ML-r²SCAN+rVV10 predicts that the (0001) C2Nb2Ti surface (R-3m, no. 166) has a work function φ of 4.81 eV.
ML-r²SCAN+U gives the (001) CaCoTe2 surface (P-42_1m, no. 113) (from the bulk band edges) an ionization potential of 4.54 eV.
ML-r²SCAN+rVV10 with HSE06 band edges predicts that ThNi2(10-10) on an AlP(110) substrate (remark: this method failed a lab check) has a Schottky barrier Φn of 0.69 eV.
ML-r²SCAN predicts that the (33-1) B5Bi5O6 surface (Cc, no. 9) has a γ_surf of 0.36 J m⁻².
ML-r²SCAN predicts that amorphous 83SiO2-9.4Al2O3-7.6La2O3 (mol%) (remark: a learned potential made the glass) has a ΔEf of -3.05 eV/atom.
ML-r²SCAN predicts that In5Y (P6/mmm, no. 191) has a free-carrier plasma frequency of 5.88 eV.
ML-r²SCAN predicts that C18H15N3O (P2_1, no. 4) (at 300 K) has a monoisotopic lattice thermal conductivity of 1.45 W m⁻¹ K⁻¹.
ML-r²SCAN predicts that LaY3ScAg2Ge2 (P63/mmc) has an electrical resistivity at 300 K of 147 μΩ cm.
ML-r²SCAN gives ScAg on GaAs(001) an interface energy E_int of -0.94 J m⁻².
ML-r²SCAN+rVV10 predicts that amorphous 63.9ZrO2-21.8Nb2O5-14.3Ta2O5 (mol%) (remark: a learned potential made the glass) has a tensile modulus of 104 GPa.
ML-r²SCAN gives the (100) surface of YCo4In6 (C2) a γ_surf of 1.05 J m⁻².
ML-r²SCAN predicts that As2Rh8ScSi6Zr3 (P6/mmm, no. 191) has an electrical resistivity at 300 K of 49 μΩ cm.